Calculated results with some random noise added

compound & symmetry & system & theory & remark & result \\
\hline
monoclinic HfO2 & - & substitutional S on the O sublattice & approximate HSE06 & the host may rearrange around S_O(+6); S_O(+6) may not be converged & distance of the +6/+4 level below the conduction band 4.75 eV \\
wurtzite GaN & P63mc & complex of a single S atom replacing N and one As atom in place of a host N atom at nearest-neighbour separation & approximate HSE06 & - & transition level below conduction band (+2/+1) 2.95 eV \\